Approximate values from a learned model for materials that may not exist (not simulated directly):

When Sr3ZnC (Pm-3m) is calculated with ML-r2SCAN meta-GGA, the average phonon frequency ⟨ω⟩ is 146 1/cm.